compound; space group; case; method; result
Ti₃Al₆B₆W₄(1 0 0) slab; P2/m; -; ML-RPBE; RPBE-calculated oxygen adsorption energy ΔE_O* -1.77 eV
scandium monoantimonide (ScSb); Fm3̄m; (1 0 0) facet; ML-RPBE; RPBE-calculated carbon adsorption energy ΔE_C* 3.83 eV
Hf₄N₃(0 1 1) slab; Imm2; -; an ML model of the study of adsorption in HSE06 (starting from r²SCAN's structures); HSE06 adsorption energy of O -3.55 eV
V4GeSi7; I212121; (101) surface; an ML model of the study of adsorption in HSE06 (starting from r²SCAN+rVV10's structures); HSE06 adsorption energy of H -0.40 eV